About these data: all values are estimated by a machine-learned model of the named method and are neither calculated nor measured. Some random noise has been added.

Going by ML-hybrid DFT (HSE06), the pairing energy (neutral defects, positive = bound) for a defect pair of a Bi substitutional on Mo and an O substitutional on S in molybdenite (MoS₂) (P6₃/mmc) should be 0.6 eV.
For the pair binding energy for neutral pair from neutral constituents (energy cost of separating the pair) for a Mo atom occupying an Al lattice site adjacent to a C atom occupying an Al lattice site (Mo_Al–C_Al) in AlAs, the ML-hybrid DFT (HSE06) value is 0.5 eV.
For the P-S pair (P_As–S_i) in cubic boron monoarsenide, the ML-hybrid DFT (HSE06) binding energy (positive if they attract) (between neutral defects) is about 0.7 eV.
Next is F on O's site next to Fe on Zr's site in monoclinic ZrO2 (P21/c), where ML-hybrid DFT (HSE06) puts the association energy (neutral pair from neutral constituents, positive means attraction) at 4.6 eV.
Note on a vacancy of B next to interstitial Sc in cubic BAs (F-43m): complex binding energy for neutral pair from neutral constituents (positive means attraction) with ML-hybrid DFT (HSE06) is 3.8 eV.
This section concerns Si on F's site next to interstitial Au in CaF2 (Fm-3m), whose binding energy Eb (neutral defects, positive if bound) in ML-hybrid DFT (HSE06) is about 2.2 eV.
Q: What is the ML-hybrid DFT (HSE06) binding energy (positive if they attract) (between neutral defects) for a H interstitial complexed with Sr substituting for Zn in B4 zinc oxide? A: 0.5 eV.
